Estimates from a network trained on simulations for real and hypothetical materials (not simulated directly):

We ran ML-r2SCAN and HSE06 on Bi2Ga2Cr2O9 in Pbam and found that its highest polar longitudinal frequency is 808 cm-1.